{"formula": "CaZr3Al2Ge3O16", "sg": "P21/c", "xc": "ML-HSE06", "estimated band gap [eV]": 5.90}
{"formula": "Li2HgBr4", "sg": "Fd-3m", "xc": "ML-HSE06", "estimated band gap [eV]": 2.74}